Estimates, from a fitted model

# ML-estimated band gap [electronvolts]; ML-estimated enthalpy of formation [eV/atom]; ML-estimated melting point [K]
BiOBr$_{0.46}$I$_{0.54}$ 1.83, -1.09, 908
HgH$_{14}$C$_{14}$I$_{6}$Br$_{6}$ 2.11, -0.05, 485
Tl$_{3}$Ta$_{0.8}$P$_{0.2}$Se$_{4}$ 1.68, -0.54, 872
Zn$_{0.91}$Hg$_{0.09}$Te 1.79, -0.55, 1373
Ga0.9Al0.1Te 1.66, -0.54, 1028
Cu2.05Mn0.98Pb0.0297Sn0.9603Se4 1.25, -0.45, 1021
Sc$_{0.95}$In$_{0.05}$F$_{3}$ 8.92, -4.18, 1761
LaNaO$_{3}$Zn 3.94, -2.59, 1606
Ba2Bi1.7As0.3Se5 0.96, -1.19, 1263
La$_{3}$GaCuS$_{7}$ 2.46, -1.86, 1567
HfBe$_{0.2}$Pb$_{0.8}$O$_{3}$ 3.72, -2.85, 1719
Ga0.56Sb1.44S3 1.86, -0.44, 866
Zn6SeO5 2.57, -1.62, 1875
Y$_{4}$HfSe$_{4}$O$_{4}$ 1.34, -3.01, 2048
Y(AlO$_{2}$)$_{3}$ 7.12, -3.61, 2138
Ge(IO$_{3}$)$_{2}$ 3.89, -0.83, 792